Values estimated by a neural network for materials that may not exist (not calculations).

BaSe(100) deposited on RuAs2(010), fit 3 by ML-r2SCAN+rVV10 (remark: this method failed a lab check) → work of separation per unit area 0.5 J/m²
non-crystalline As53S39Se8 by ML-r2SCAN+D3 (remark: a learned potential made the glass) → predicted band gap (tail states excluded) 1.8 eV
RuZn3/Ga2AsSb(001) interface by ML-r2SCAN with HSE06 band edges (remark: this method failed a lab check) → φ_Bn 0.1 eV
InxAl1−xAs (x = 0.625)/In0.875Al0.125As0.1875P0.8125 heterostructure on a (001) InP substrate by ML-HSE06 + spin-orbit coupling (remark: this method failed a lab check) → valence-band offset (In0.625Al0.375As minus In0.875Al0.125As0.1875P0.8125) 0.2 eV
MgNiB8O14 (No. 38) by ML-hybrid DFT (HSE06) → optical dielectric constant 2.9
amorphous Si60Y29Ta11 oxide by ML-hybrid DFT (HSE06) (remark: a learned potential made the glass) → predicted bandgap with tail states 5.4 eV
BaLa8CoSi6O26 (No. 1), (100) surface, from the bulk band edges by ML-r2SCAN+U → ionization energy 5.5 eV
largely disordered Ca3Nb on amorphous Al2O3 with 4.5 O/nm² between them by ML-DFT (r2SCAN) (remark: a learned potential made the glass) → unrelaxed W_sep 2.9 J/m²
CdInPSe (No. 160), Sn on the In site by ML-hybrid DFT (HSE06) (remark: further charges may be stable) → donor level (0/+1) above E_v 1.4 eV
SrPt2AlGe (No. 129) by ML-DFT (r2SCAN) → rigidity modulus 26 GPa
Ca2SiO4 (Fddd), (111) surface, from the bulk band edges by ML-hybrid DFT (HSE06) → ionization energy 4.8 eV
HfO2 (Pca21), Nb on Hf's site, in the growth that favours it most by ML-r2SCAN with HSE06 band edges (remark: further charges may be stable) → defect formation energy E^f for a mid-gap Fermi level 0.5 eV
BaLa2S4 (No. 62) by ML-hybrid DFT (HSE06) → optical dielectric constant 5.3
ZnWO4(110) on a rhombohedral Al2O3(01-12) substrate by ML-r2SCAN+rVV10 with HSE06 band edges → valence-band offset (ZnWO4 minus Al2O3) 0.0 eV
Co21NiMo2Ir12Rh2 (No. 99) by ML-DFT (r2SCAN) → bulk modulus B_0 252 GPa
C15H12O2S (No. 2), C vacancy (V_C) diffusion, ion charge: 2, path: the easiest by ML-HSE06 on a learned potential's paths → E_mig 1.0 eV
film of Ni(111) on NaCl(110) by ML-r2SCAN+rVV10 with HSE06 band edges → φ_Bn 2.5 eV
Hf6Zr4Mn5C5N10 (No. 71) by ML-DFT (r2SCAN) → rigidity modulus 153 GPa
β-Al0.25In0.25Ga1.5O3/β-AlGaO3 heterostructure on a (−201) β-AlGaO3 substrate by an ML model of a dielectric-dependent hybrid + spin-orbit coupling (remark: this method failed a lab check) → valence-band offset (β-Al0.25In0.25Ga1.5O3 minus β-AlGaO3) 0.4 eV
Th3SbN3 (No. 148) by ML-DFT (r2SCAN) → optical dielectric constant 11
In4AlPAs4 (No. 82) by ML-hybrid DFT (HSE06) → predicted band gap E_g 1.0 eV
NdB2O4F (No. 61) by ML-hybrid DFT (HSE06) → optical dielectric constant 2.8
non-crystalline Ge15Te3S72Se10 by ML-r2SCAN+D3 (remark: a learned potential made the glass) → form. energy -0.1 eV per atom
RaTaAg3Br3Cl7 (No. 63) by ML-hybrid DFT (HSE06) → predicted band gap E_g 1.9 eV
Ba3Y2Al25Cu5Ir5 (Imm2) by ML-DFT (PBEsol) → bulk modulus B_0 97 GPa
BeC2HO4·H2O (No. 1) by ML-r2SCAN+rVV10 → heat of formation -1.4 eV per atom
CuBSe2(101) deposited on Ge(100) by ML-r2SCAN+rVV10 (remark: this method failed a lab check) → work of separation per unit area 1.2 J/m²
HgMgS2 (No. 33), antisite S on the Hg sublattice by ML-hybrid DFT (HSE06) (remark: further charges may be stable) → donor level (0/+1) above E_v 0.8 eV
Bi2W3O12 (No. 14), interstitial O by ML-r2SCAN with HSE06 band edges (remark: further charges may be stable) → donor level (0/+1) above E_v 1.0 eV
KInS2 (P-4m2), (001) surface by ML-r2SCAN+rVV10 → ionization energy 3.2 eV
K2Cu4Sn2Ge2S9 (No. 2) by ML-r2SCANh → heat of formation -0.6 eV per atom
Sr2Ni3PtSn4 (No. 115) by ML-DFT (r2SCAN) → plasma frequency ω_p 4.5 eV